Task: estimate the ML-r²SCAN result for Ba3Hf14Cr7N23 (R-3m, #166).
Answer: reflectance at a wavelength of 650 nm 42.2 %

Task: estimate the ML-r²SCAN result for Ru2As (P4/nmm, #129).
Answer: reflectance at a wavelength of 650 nm 57.3 %

Q: What does ML-r²SCAN give for Ca2VRu3 (Pmm2, #25)?
A: The reflectance at a wavelength of 650 nm is 57.5 %.

Task: estimate the ML-r²SCAN result for Pd5AuZn6 (Cmmm, #65).
Answer: reflectance at a wavelength of 650 nm 68.5 %

Q: What does ML-r²SCAN give for TaMo3 (Immm, #71)?
A: The reflectance at a wavelength of 650 nm is 60.5 %.

Task: estimate the ML-r²SCAN result for Mg3Ag4Al (I4/mmm, #139).
Answer: reflectance at a wavelength of 650 nm 58.6 %

Q: What does ML-r²SCAN give for Sc3GaZn8 (R-3)?
A: The reflectance at a wavelength of 650 nm is 61.8 %.

Q: What does ML-r²SCAN give for Zr2SiPt (P4/mmm, #123)?
A: The reflectance at a wavelength of 650 nm is 54.9 %.

Q: What does ML-r²SCAN+rVV10 give for La8TeMo3PtO3 (P2_1/c, #14)?
A: The reflectance at a wavelength of 650 nm is 48.6 %.

Task: estimate the ML-r²SCAN result for OHf4Zn5 (P4/mmm, #123).
Answer: reflectance at a wavelength of 650 nm 54.5 %

Task: estimate the ML-r²SCAN result for LaRhIn (P-62m, #189).
Answer: reflectance at a wavelength of 650 nm 50.2 %

Q: What does ML-r²SCAN+rVV10 give for HfBeGaSiP4 (P1, #1)?
A: The reflectance at a wavelength of 650 nm is 32.9 %.

Task: estimate the ML-r²SCAN result for CaCe3N4 (Pm-3m, #221).
Answer: reflectance at a wavelength of 650 nm 24.5 %

Task: estimate the ML-r²SCAN result for Sm2Lu4AlAgC8 (P3m1, #156).
Answer: reflectance at a wavelength of 650 nm 47.9 %

Task: estimate the ML-r²SCAN result for La2Ir4GaP3 (P-4m2, #115).
Answer: reflectance at a wavelength of 650 nm 45.7 %

Task: estimate the ML-r²SCAN result for Sc4PdAu (R3, #146).
Answer: reflectance at a wavelength of 650 nm 54.7 %

Task: estimate the ML-r²SCAN result for Y8CTe4S3 (R-3m, #166).
Answer: reflectance at a wavelength of 650 nm 37.6 %

Task: estimate the ML-r²SCAN result for Lu2Sc2Si2C (I4/mmm, #139).
Answer: reflectance at a wavelength of 650 nm 49.1 %

Task: estimate the ML-r²SCAN result for La10Fe9Ir20Pd5Ru6 (Immm, #71).
Answer: reflectance at a wavelength of 650 nm 60.9 %

Task: estimate the ML-r²SCAN result for Cs3Th4BSb6Se6 (P1).
Answer: reflectance at a wavelength of 650 nm 30.3 %

Task: estimate the ML-r²SCAN result for Ta2PtRe (R-3m, #166).
Answer: reflectance at a wavelength of 650 nm 55.2 %

Q: What does ML-r²SCAN+rVV10 give for Y3InSe2 (Immm, #71)?
A: The reflectance at a wavelength of 650 nm is 44.1 %.

Task: estimate the ML-r²SCAN result for Sc2VP4Ru4 (P4/mmm, #123).
Answer: reflectance at a wavelength of 650 nm 52.2 %

Task: estimate the ML-r²SCAN result for Y3Ag4Zn4 (Immm, #71).
Answer: reflectance at a wavelength of 650 nm 73.6 %

Task: estimate the ML-r²SCAN result for La3Ge2 (P-31m, #162).
Answer: reflectance at a wavelength of 650 nm 49.0 %

Task: estimate the ML-r²SCAN result for Ca2AuRh3 (Fmmm, #69).
Answer: reflectance at a wavelength of 650 nm 58.4 %

Q: What does ML-r²SCAN give for ScMgNi (P-62m, #189)?
A: The reflectance at a wavelength of 650 nm is 59.7 %.

Task: estimate the ML-r²SCAN result for Nb2ZrN (Pnna, #52).
Answer: reflectance at a wavelength of 650 nm 56.3 %

Q: What does ML-r²SCAN give for Ta3GaIn3Ge2 (C2, #5)?
A: The reflectance at a wavelength of 650 nm is 51.6 %.

Q: What does ML-r²SCAN give for ZnRh2Sn (P4/mmm, #123)?
A: The reflectance at a wavelength of 650 nm is 51.3 %.

Task: estimate the ML-r²SCAN result for CaY2Cu2AgIn3 (Amm2, #38).
Answer: reflectance at a wavelength of 650 nm 57.9 %

Task: estimate the ML-r²SCAN result for Sr8In (C2/m, #12).
Answer: reflectance at a wavelength of 650 nm 65.3 %